A machine-learned model estimated all of the following values to approximate the stated functional; they are not calculations or measurements. Some random noise has been added.

Here the segregation energy per atom (most stable interface position minus a position inside the semiconductor) for Ir2Si on Ge(110) with antimony substituting for Ge at the interface (remark: an idealized interface) is given by ML-r2SCAN meta-GGA as -1.1 eV.
The table lists the ML-r2SCAN meta-GGA segregation energy (negative when the best interface site is more stable than a site inside the semiconductor) for a substitutional zinc atom in the interfacial region of Nb3Ge (A15)/Si(111) (remark: an idealized interface) as -2.17 eV.
[ML-r2SCAN meta-GGA] The segregation energy for an interstitial cobalt atom sitting between the RhO2 film and the Si(110) surface (remark: an idealized interface) is -0.7 eV.
Within the ML-r2SCAN meta-GGA approximation, the segregation energy (negative when the best interface site is more stable than a site inside the semiconductor) for a substitutional bismuth atom at the plane of contact between Y and Ge(111) (remark: an idealized interface) takes the value -0.9 eV.
Turning to an interstitial ruthenium atom located at the Si(110)/Nb3Pt boundary (remark: an idealized interface), the ML-r2SCAN meta-GGA segregation energy (dopant energy at the best interface site minus that inside the semiconductor) amounts to -2.6 eV.
In the ML-r2SCAN meta-GGA description of one cobalt atom in an interstitial position at the plane of contact between Rh and Si(111) (remark: an idealized interface), the segregation energy (dopant energy at the best interface site minus that inside the semiconductor) is -1.5 eV.
Result for an interface between Hf5Si3 and SiGe(110) containing aluminum substituting for Si (remark: an idealized interface), ML-r2SCAN meta-GGA level, dopant segregation energy (best interface site relative to the semiconductor interior, negative if the interface is preferred): -1.0 eV.
Evaluating the interfacial segregation energy for one indium atom in place of a host Si atom at the plane of contact between Be (hcp) and Si(110) (remark: an idealized interface) with ML-r2SCAN meta-GGA gives -1.6 eV.
